compound; functional; remark; interfacial work of separation [J m-2]
gold (111) bonded to Sr-terminated strontium hafnate (010) (orthorhombic perovskite structure); ML-r2SCAN+rVV10; this method failed a lab check; 0.79
Co(0001) on ZnF2(110) (rutile structure); ML-r2SCAN+rVV10; this method failed a lab check; 0.79
yttrium (0001) bonded to carbon (111) (diamond structure); ML-r2SCAN+rVV10; this method failed a lab check; 2.60
Ba(110) on IrSi(011) (MnP structure); ML-r2SCAN+rVV10; this method failed a lab check; 2.39